A fitted model's guesses for known or invented materials.

With ML-r2SCAN+rVV10, we obtain for the NiTe2–single-layer SnS2 interface a work of adhesion W_adh for rigid separation of 0.28 J/m^2. Calculations on the Zn(0001)–single-layer Sb2Te3 interface with ML-r2SCAN+rVV10 yield a work of adhesion W_adh for rigid separation of 0.49 J/m^2. With ML-r2SCAN+rVV10, we obtain for monolayer ZrS2 on NbSe2 a work of adhesion W_adh for rigid separation of 0.25 J/m^2. Calculations on the Pt3Sn(111)–single-layer MoSe2 interface with ML-r2SCAN+rVV10 yield a work of adhesion W_adh for rigid separation of 0.92 J/m^2. With ML-r2SCAN+rVV10, we obtain for the Cu(111)–single-layer PdSe2 interface a work of adhesion W_adh for rigid separation of 1.87 J/m^2. Calculations on monolayer ZrSe3 on TiSe2 with ML-r2SCAN+rVV10 yield a work of adhesion W_adh for rigid separation of 0.28 J/m^2. With ML-r2SCAN+rVV10, we obtain for the NiSi2(110)–single-layer GaTe interface a work of adhesion W_adh for rigid separation of 0.34 J/m^2. Calculations on the AuAl2(111)–single-layer h-BN interface with ML-r2SCAN+rVV10 yield a work of adhesion W_adh for rigid separation of 0.30 J/m^2. Calculations on the In(101)–single-layer WS2 interface with ML-r2SCAN+rVV10 yield a work of adhesion W_adh for rigid separation of 0.40 J/m^2. With ML-r2SCAN+rVV10, we obtain for monolayer GaSe on Rh(111) a work of adhesion W_adh for rigid separation of 1.15 J/m^2. Calculations on monolayer InSe on Ag(110) with ML-r2SCAN+rVV10 yield a work of adhesion W_adh for rigid separation of 0.62 J/m^2. Calculations on the NbSe2–single-layer ZrS3 interface with ML-r2SCAN+rVV10 yield a work of adhesion W_adh for rigid separation of 0.27 J/m^2. Calculations on monolayer ZrSe2 on VSe2 with ML-r2SCAN+rVV10 yield a work of adhesion W_adh for rigid separation of 0.27 J/m^2. With ML-r2SCAN+rVV10, we obtain for monolayer GaSe on Ni(111) a work of adhesion W_adh for rigid separation of 0.93 J/m^2. With ML-r2SCAN+rVV10, we obtain for the HfSiS–single-layer PtSe2 interface a work of adhesion W_adh for rigid separation of 0.30 J/m^2. With ML-r2SCAN+rVV10, we obtain for monolayer SnSe2 on AuIn2(111) a work of adhesion W_adh for rigid separation of 0.83 J/m^2. Calculations on the Ca2N–single-layer SnS2 interface with ML-r2SCAN+rVV10 yield a work of adhesion W_adh for rigid separation of 2.87 J/m^2. With ML-r2SCAN+rVV10, we obtain for the As(0001)–single-layer ZrNCl interface a work of adhesion W_adh for rigid separation of 0.22 J/m^2. Calculations on monolayer TiS3 on RuAl(110) with ML-r2SCAN+rVV10 yield a work of adhesion W_adh for rigid separation of 3.17 J/m^2. With ML-r2SCAN+rVV10, we obtain for the Ag(100)–single-layer PtS2 interface a work of adhesion W_adh for rigid separation of 0.91 J/m^2. With ML-r2SCAN+rVV10, we obtain for the HfN(100)–single-layer PdSe2 interface a work of adhesion W_adh for rigid separation of 3.71 J/m^2. With ML-r2SCAN+rVV10, we obtain for monolayer SnSe on Pt3Sn(111) a work of adhesion W_adh for rigid separation of 1.59 J/m^2. Calculations on monolayer MoTe2 on Pt3Sn(111) with ML-r2SCAN+rVV10 yield a work of adhesion W_adh for rigid separation of 1.14 J/m^2. Calculations on the Cu(111)–single-layer PbI2 interface with ML-r2SCAN+rVV10 yield a work of adhesion W_adh for rigid separation of 0.42 J/m^2.